Surrogate-model predictions

formula & theory & remark & work of separation [J m-2] \\
\hline
Pca21 ZrO2(100) on R-3m BaNiF6(10-10) & estimated r2SCAN+rVV10 & - & 0.8 \\
SiO2(101) (P41212)/cubic Mg2Sn(111) junction & estimated r2SCAN+rVV10 & - & 2 \\
monoclinic Y2Si2O7(110)/rhombohedral RbTmS2(0001) junction & estimated r2SCAN+rVV10 & - & 0.2 \\
monoclinic HfZrO4(001) [ferroelectric hafnia (100)]/tetragonal BaSe3(001) junction & estimated r2SCAN+rVV10 & - & 0.6 \\
cubic ErMg(111)/trigonal Ta2N(0001) junction & estimated r2SCAN+rVV10 & - & 3.9 \\
cubic RuSi(110)/cubic Ar(110) junction & estimated r2SCAN+rVV10 & - & 0.2 \\
Pt(001)/YB-terminated YB2(11−21) (aluminium diboride structure) interface & estimated r2SCAN+rVV10 & this method has passed no lab check, and failed one on pairs that react & 4.7 \\
rhombohedral Sb(0001)/tetragonal Cr5B3(112) junction & estimated r2SCAN+rVV10 & - & 2.2 \\